Approximate values from a learned model for known or invented materials (not first-principles results).

Na2Se6Y2Zr in C2/m, No. 12 | ML-r2SCAN+rVV10 shifted to the HSE06 gap | refractive index at long wavelengths 2.50
CaO4PRb in P21/m, No. 11 | ML-r2SCAN+rVV10 shifted to the HSE06 gap | refractive index at long wavelengths 1.593
In4Te3As2Se2 in C2/m | ML-r2SCAN+rVV10 shifted to the HSE06 gap | refractive index at long wavelengths 3.60
Cs2Rb3Na3Ge6Cl20 in C2/c | ML-r2SCAN+rVV10 shifted to the HSE06 gap | refractive index at long wavelengths 1.88
B2Cl8CsNa in R-3, No. 148 | ML-r2SCAN shifted to the HSE06 gap + spin-orbit coupling | refractive index at long wavelengths 1.66
BaCoF6Na in P21/c, No. 14 | ML-r2SCAN+U shifted to the HSE06 gap | refractive index at long wavelengths 1.518
GeNiO5V in C2/c, No. 15 | ML-r2SCAN+U shifted to the HSE06 gap | refractive index at long wavelengths 2.17
C19H12F5NO2S in P-1 | ML-r2SCAN+rVV10 shifted to the HSE06 gap | refractive index at long wavelengths 1.78
CdF10O4Rb4Te3 in I41md, No. 109 | ML-r2SCAN shifted to the HSE06 gap | refractive index at long wavelengths 1.64
Co4F6O in P42/nmc, No. 137 | ML-r2SCAN+U shifted to the HSE06 gap | refractive index at long wavelengths 1.65
Ba3Ga2O8Zr in P-3m1, No. 164 | ML-r2SCAN shifted to the HSE06 gap | refractive index at long wavelengths 1.91
C2H6N6 in R-3m, No. 166 | ML-r2SCAN shifted to the HSE06 gap | refractive index at long wavelengths 1.67
F6MgZr in P21/c, No. 14 | ML-r2SCAN shifted to the HSE06 gap | refractive index at long wavelengths 1.432
K3PbCd2F9 in P-3m1 | ML-r2SCAN shifted to the HSE06 gap | refractive index at long wavelengths 1.544
CdAlIO6 in P-31c | ML-r2SCAN shifted to the HSE06 gap | refractive index at long wavelengths 1.86
Ag2F12Ge2LiNa in I-4, No. 82 | ML-r2SCAN shifted to the HSE06 gap | refractive index at long wavelengths 1.464
O9RbSi3Ta in P-6c2, No. 188 | ML-r2SCAN shifted to the HSE06 gap | refractive index at long wavelengths 1.65
S3Sc2 in P21/m, No. 11 | ML-r2SCAN+rVV10 shifted to the HSE06 gap | refractive index at long wavelengths 2.59
CoK3N6O12 in R-3, No. 148 | ML-r2SCAN+U shifted to the HSE06 gap | refractive index at long wavelengths 1.73
C12H17NOZn in P-1, No. 2 | ML-r2SCAN+rVV10 shifted to the HSE06 gap | refractive index at long wavelengths 1.77
B2CoGaO6 in C2/c, No. 15 | ML-r2SCAN+U shifted to the HSE06 gap | refractive index at long wavelengths 2.04
AlO6PV in P42nm, No. 102 | ML-r2SCAN+U shifted to the HSE06 gap | refractive index at long wavelengths 2.10
BeBiCdI in R-3m, No. 166 | ML-r2SCAN shifted to the HSE06 gap + spin-orbit coupling | refractive index at long wavelengths 3.09
CaHfBr6 in P-31m | ML-r2SCAN+rVV10 shifted to the HSE06 gap | refractive index at long wavelengths 1.92